Estimated by a model fitted to DFT

Crystal, Functional, Remark, Work of separation [J/m²]
P-31m Ta2N(0001) on R-3m MgB9N(0001), ML-estimated r2SCAN+rVV10, this method failed a lab check: work of separation, 4.33
rubidium hexachloroplumbate (100) grown on neodymium nitride (100), ML-estimated r2SCAN+rVV10, -, 1.12